Surrogate-model predictions

## 3C-SiC, vacant carbon site beside tellurium replacing a silicon atom
ML-HSE06 results
remark: shallow levels aren't counted
+2/+1 level, VBM-referenced: 1.57 eV

## HfO2 [Pca21], single Si atom replacing Hf and Be on the Hf sublattice on neighbouring sites
ML-predicted HSE06 results
binding energy of the 0 complex: 1.35 eV